Machine-learning estimates.

Calculations on CdTiO3 in R3c with ML-hybrid DFT (HSE06) yield an electronic permittivity of 5.20.

Calculations on O5 Sr1 V3 in P21/m with ML-r2SCAN+U and HSE06 yield an electronic permittivity of 6.43.

Calculations on Na6 O1 Se2 in P-3m1 with ML-hybrid DFT (HSE06) yield an electronic permittivity of 3.66.

With ML-r2SCAN+U and HSE06, we obtain for ordered Na1.5Li1.5VF6 in R-3c an electronic permittivity of 2.03.

Calculations on layered perovskite K2MgF4 with ML-hybrid DFT (HSE06) yield an electronic permittivity of 1.92.

Calculations on strontium selenogallate in I422 with ML-hybrid DFT (HSE06) yield an electronic permittivity of 5.68.

Calculations on SrGaAlS4 in P4/nbm with ML-hybrid DFT (HSE06) yield an electronic permittivity of 4.45.

With ML-DFT (r2SCAN), we obtain for Cl4 Cs2 Sr1 in I4/mmm an electronic permittivity by r2SCAN of 2.42.

Calculations on YCl3 in C2/m with ML-r2SCAN and r2SCAN+rVV10 yield an electronic permittivity of 2.79.

With ML-DFT (r2SCAN), we obtain for Tb3IrO6 in R-3 an electronic permittivity of 4.68.

With ML-DFT (r2SCAN), we obtain for LuAP in Imma an electronic permittivity by r2SCAN of 3.98.

With ML-HSE06, on the structure from r2SCAN+U, we obtain for cobalt(II) chromate in Cmcm an electronic permittivity of 4.65.